Machine-learning estimates, not calculations

## Al (100) deposited on Au (110)
ML-estimated r2SCAN+rVV10 results
work of separation: 2.81 J m⁻²

## Pm-3n Mo3Ge(100) on Fm-3m ZrC(100)
ML-estimated r2SCAN+rVV10 results
work of separation: 3.89 J m⁻²

## Ba (110)/Ta-terminated Ta₂AlC (0001) stack
ML-estimated r2SCAN+rVV10 results
remark: this method has passed no lab check, and failed one on pairs that react
work of separation: 1.93 J m⁻²

## FeNi₃ (110) deposited on HfSi₂ (021)
ML-estimated r2SCAN+rVV10 results
work of separation: 4.33 J m⁻²